However they are worded, all statements below give machine-learned estimates of the named method's results, not calculations or measurements. Some random noise has been added.

If ML-estimated HSE06 is used for a vacancy of Ge next to interstitial Ru in diamond-cubic Ge (Fd-3m), the resulting binding energy (positive if they attract) (between neutral defects) is 3.1 eV.
The ML-estimated HSE06 binding energy of the added interstitial for Si containing the Zr_i defect attached to a vacancy whose nearest neighbours include two Al (remark: all defects neutral) is 2.0 eV.
Within the ML-estimated HSE06 approximation, the E_bind for neutral defects (isolated defects minus complex) for Li on Si's site next to interstitial Co in diamond cubic Si (Fd-3m) takes the value about 2.7 eV.
For an interface between YGe and Si(111) containing substitutional Se (remark: an idealized interface), the interfacial segregation energy (energy at the preferred interface site, taking the semiconductor interior as zero) at the ML-estimated r2SCAN level of theory is -2.2 eV.
